Estimates, from a fitted model

For each compound: ML-estimated band gap [electron volts]; ML-estimated formation enthalpy [eV/atom]; ML-estimated melting temperature [K]; ML-estimated ε_∞
Pd2SbO1.8Se0.2I3 [Cmcm] = 1.3 -0.59 799 8
CuGa2AsSe2 = 1.3 -0.52 1267 9
PbI1.96Cl0.04 = 2.5 -0.61 676 7.0
Bi3AuO6 = 2.0 -1.00 1213 6.2
Na3PrSb2 = 0.72 -0.78 1247 10
ZnCu1.32Ag0.68SnS4 = 1.5 -0.55 1210 7.1
Er5TlS8 = 2.2 -2.12 1742 6.3
NiSe1.4S0.6 = 0.19 -0.37 1036 13
Be4SO7 = 8.3 -2.61 1471 2.4
Cr4CdSe7 = 1.1 -0.71 1446 9
In0.55Ga1.45CuS3.5 = 1.9 -0.78 1290 6.6
VBiTeO6 = 2.6 -1.66 1061 5.5
Na2W2Se2S11 = 1.8 -0.55 743 5.7
BaSi0.5Zr0.5N2 = 2.8 -1.42 1990 5.6
Bi3Fe5O12 = 2.0 -1.53 1419 5.4
K5ReO6 = 2.5 -1.86 1126 3.2